Learned estimates of DFT results for materials that may not exist (not simulated directly)

* Cd<sub>12</sub>Mg<sub>3</sub>InNTe<sub>15</sub> (No. 160): ML-HSE estimated E<sub>g</sub> 1.14 eV
* Rb2Y2USe6 (C2/m): ML-HSE estimated E<sub>g</sub> 2.55 eV
* K<sub>2</sub>Ac<sub>2</sub>Hf<sub>3</sub>O<sub>10</sub> (No. 139): ML-HSE estimated E<sub>g</sub> 5.36 eV
* Cs<sub>2</sub>NaAlF<sub>6</sub> (No. 225): ML-GW (G₀W₀@r2SCAN) estimated E<sub>g</sub> 11.18 eV
* NaCaGaTeO6 (R3): ML-HSE estimated E<sub>g</sub> 3.83 eV
* GaLa<sub>4</sub>N<sub>5</sub> (No. 119): ML-HSE estimated E<sub>g</sub> 1.06 eV
* RaWO<sub>4</sub> (No. 198): ML-G0W0 with spin-orbit coupling estimated E<sub>g</sub> 7.19 eV
* La<sub>3</sub>PuO<sub>4</sub>Cl<sub>4</sub> (No. 44): ML-HSE estimated E<sub>g</sub> 3.02 eV